ML-r2SCAN+rVV10 and r2SCAN gives Rb2Ga2Hg2Te7 (P212121) a Fröhlich coupling constant α for electrons of 1.20.

ML-r2SCAN+rVV10 and r2SCAN gives BaSrZnSbN (Cm, #8) a Fröhlich coupling constant α for electrons of 1.32.

ML-r²SCAN gives Al2TeAs4 (I4/m, #87) a Fröhlich coupling constant α for electrons of 0.227.

ML-r²SCAN gives CaMgNbInO6 (C2/c) a Fröhlich coupling constant α for electrons of 2.86.